crystal  theory  remark  result
InAs/Al0.9375Ga0.0625Sb on GaSb(001)  ML-HSE06 + SOC  this method failed a lab check  CBM of Al₀.₉₃₇₅Ga₀.₀₆₂₅Sb relative to InAs 1.4 eV
interface of Ga₀.₁₈₇₅In₀.₈₁₂₅As with AlSb₀.₅As₀.₅, (001) orientation, at the in-plane lattice constant of InP  ML-HSE06 + SOC  this method failed a lab check  CBM of AlAs₀.₅Sb₀.₅ relative to In₀.₈₁₂₅Ga₀.₁₈₇₅As 1.0 eV
interface of InP₀.₆₈₇₅As₀.₃₁₂₅ with Al₀.₆₈₇₅In₀.₃₁₂₅As, (110) orientation, at the in-plane lattice constant of InP  ML-HSE06 + SOC  this method failed a lab check  CBM of In₀.₃₁₂₅Al₀.₆₈₇₅As relative to InAs₀.₃₁₂₅P₀.₆₈₇₅ 0.5 eV
GaAs0.5Sb0.5/In0.5Al0.1875Ga0.3125As on In0.77Ga0.23P(001)  ML-HSE06 + SOC  this method failed a lab check  CBM of In₀.₅Al₀.₁₈₇₅Ga₀.₃₁₂₅As relative to GaAs₀.₅Sb₀.₅ -0.4 eV
interface of gallium antimonide with InP₀.₈₇₅As₀.₁₂₅, (001) orientation, at the in-plane lattice constant of InAs₀.₈₁₂₅Sb₀.₁₈₇₅  ML-HSE06 + SOC  this method failed a lab check  CBM of InAs₀.₁₂₅P₀.₈₇₅ relative to GaSb -0.5 eV
interface of Mg₀.₇₅Cd₀.₂₅S with Ge₀.₂₅Si₀.₇₅, (110) orientation, at the in-plane lattice constant of Si₀.₅Ge₀.₅  ML-HSE06 + SOC  this method failed a lab check  CBM of Si₀.₇₅Ge₀.₂₅ relative to Cd₀.₂₅Mg₀.₇₅S -0.3 eV
In0.1875Al0.8125As/In0.8125Al0.1875As on InP(001)  ML-HSE06 + SOC  this method failed a lab check  CBM of In₀.₈₁₂₅Al₀.₁₈₇₅As relative to In₀.₁₈₇₅Al₀.₈₁₂₅As -0.7 eV
interface of AlSb₀.₇₅P₀.₂₅ with In₀.₄₃₇₅Al₀.₅₆₂₅As₀.₁₈₇₅Sb₀.₈₁₂₅, (001) orientation, at the in-plane lattice constant of GaSb  ML-HSE06 + SOC  this method failed a lab check  CBM of In₀.₄₃₇₅Al₀.₅₆₂₅As₀.₁₈₇₅Sb₀.₈₁₂₅ relative to AlP₀.₂₅Sb₀.₇₅ 0.2 eV
GaAs0.375Sb0.625/AlAs0.125Sb0.875 on ZnTe(110)  ML-HSE06 + SOC  this method failed a lab check  CBM of AlAs₀.₁₂₅Sb₀.₈₇₅ relative to GaAs₀.₃₇₅Sb₀.₆₂₅ 0.8 eV
interface of Ga₀.₁₈₇₅In₀.₈₁₂₅As with In₀.₆₂₅Al₀.₁₈₇₅Ga₀.₁₈₇₅As₀.₅Sb₀.₅, (001) orientation, at the in-plane lattice constant of InP  ML-HSE06 + SOC  this method failed a lab check  CBM of In₀.₆₂₅Al₀.₁₈₇₅Ga₀.₁₈₇₅As₀.₅Sb₀.₅ relative to In₀.₈₁₂₅Ga₀.₁₈₇₅As 0.6 eV
interface of gallium antimonide with MgTe₀.₃₁₂₅Se₀.₆₈₇₅, (001) orientation, at the in-plane lattice constant of InAs  ML-HSE06 + SOC  this method failed a lab check  CBM of MgSe₀.₆₈₇₅Te₀.₃₁₂₅ relative to GaSb 0.4 eV
interface of Al₀.₃₇₅Ga₀.₆₂₅As₀.₆₂₅P₀.₃₇₅ with Ga₀.₇₅Al₀.₂₅As, (001) orientation, at the in-plane lattice constant of GaAs  ML-HSE06 + SOC  this method failed a lab check  CBM of Al₀.₂₅Ga₀.₇₅As relative to Al₀.₃₇₅Ga₀.₆₂₅As₀.₆₂₅P₀.₃₇₅ -0.1 eV